Surrogate-model predictions

With surrogate DFT-HSE06, we obtain for Be on Si's site next to Bi on Si's site in 4H-SiC (P63mc) a binding energy of the complex for Be_Si′′ + Bi_Si^• → (Be_Si-Bi_Si)′ (positive = bound) of 1.25 eV.

Calculations on the titanium–nickel complex (Ti_Hf–Ni_i) in monoclinic HfO2 with ML-DFT-HSE06 yield a binding energy of the complex for Ti_Hf^× + Ni_i^•• → (Ti_Hf-Ni_i)^•• (positive = bound) of 0.44 eV.

With ML-estimated DFT-HSE06, we obtain for the titanium–nickel complex (Ti_Al–Ni_i) in alpha-Al2O3 (remark: shallow levels aren't counted) an E(2+/3+) - E_VBM of 2.2 eV.

With ML-estimated DFT-HSE06, we obtain for As on Ga's site next to P on Ga's site in beta-Ga2O3 (C2/m) a binding energy of the complex for As_Ga^•• + P_Ga^•• → (As_Ga-P_Ga)^•••• (positive = bound) of -1.16 eV.

Calculations on Be on Ga's site next to Ta on Ga's site in zinc-blende GaAs (F-43m) with ML-predicted DFT-HSE06 yield a binding energy of the complex for Be_Ga′ + Ta_Ga^× → (Be_Ga-Ta_Ga)′ (positive = bound) of 0.07 eV.

Calculations on the calcium–yttrium complex (CaGa–YGa) in GaN with surrogate DFT-HSE06 yield a binding energy of the complex for Ca_Ga^× + Y_Ga^× → (Ca_Ga-Y_Ga)^× (positive = bound) of -0.01 eV.

With ML-estimated DFT-HSE06, we obtain for the strontium–titanium complex (SrZr–TiZr) in ZrHfO4 (Pc) (alloy in an ordered configuration) a binding energy of the complex for E_F = E_v + E_g/2 (positive = bound) of 0.34 eV.

With ML-predicted DFT-r2SCAN, we obtain for interstitial zirconium (Zr_i) diffusion in ZnO (2+ charge state) a migration barrier of 1.01 eV.

With ML-predicted DFT-HSE06, we obtain for vanadium on a lattice site complexed with interstitial vanadium in Si a binding energy of the complex for p-type limit, E_F = E_v (positive = bound) of 0.24 eV.

Calculations on the oxygen–strontium complex (OSe–SrW) in 2H-WSe2 with ML-estimated DFT-HSE06 yield a binding energy of the complex for O_Se^× + Sr_W^× → (O_Se-Sr_W)^× (positive = bound) of 1.25 eV.